Estimates from a network trained on simulations for real and hypothetical materials (not simulated directly).

With ML-r2SCAN on a learned potential's paths, we obtain for migration of the technetium interstitial in Mg$_2$VCrTc$_3$Ge$_3$ (space group #65) (path: the easiest) a diffusion energy barrier of 0.69 eV.